However they are worded, all statements below give machine-learned estimates of the named method's results, not calculations or measurements. Some random noise has been added.

The ML-estimated DFT-HSE06 functional places the E_b (positive if bound) for neutral pair from neutral constituents for Te on Si's site next to interstitial Nb in diamond cubic Si (Fd-3m) at 0.8 eV.
The ML-estimated DFT-HSE06 prediction for the E_bind (> 0 is attractive) for neutral pair from neutral constituents of Se on Ge's site next to interstitial Zn in zinc-blende SiGe (F-43m, an ordered alloy) is 1.43 eV.
In this work, the binding energy (positive if they attract) (between neutral defects) for the Re–Sn complex (ReGe–SnGe) in zinc-blende Si₀.₅Ge₀.₅ (modeled as an ordered alloy) at the ML-estimated DFT-HSE06 level is 0.22 eV.
Property: binding energy (positive if they attract) (between neutral defects); system: F on Ge's site next to Fe on Ge's site in diamond-cubic Ge (Fd-3m); ML-estimated DFT-HSE06 value: 1.56 eV.
For the pair binding energy (energy released on pairing) for neutral pair from neutral constituents for substitutional chlorine paired with substitutional zirconium in diamond-cubic Ge (No. 227), the ML-estimated DFT-HSE06 value is about 2.58 eV.
The ML-estimated DFT-HSE06 functional places the binding energy E$_{b}$ for neutral defects (isolated defects minus complex) for a complex of a Ba substitutional on Si and a Zr substitutional on Si in zinc blende Si$_{0.5}$Ge$_{0.5}$ (long-range-ordered alloy) at 1.1 eV.
At the ML-estimated DFT-HSE06 level, the binding energy of the complex (isolated defects minus complex) for neutral pair from neutral constituents for the complex formed by a Cl interstitial defect and a Cr interstitial defect in Si (silicon) is about 0.3 eV.
